Neural-network predictions for known or invented materials (not calculations)

Q: What does ML-r2SCAN+U give for Sr2MnRhO5 in Cmcm, orthorhombic?
A: The mass per unit volume is 5.96 g/cm3.

Q: What does ML-r2SCAN give for Sr3Ca3BiMoO7 in P4mm?
A: The universal elastic anisotropy (AU) is 0.43.